| Formula | Functional | Remark | Metal gate effective work function [eV] |
|---|---|---|---|
| film of SnSr on Al₂O₃, with 2 interfacial O atoms per nm² | ML-DFT (r2SCAN) | a learned potential made the glass; this method failed a lab check | 3.45 |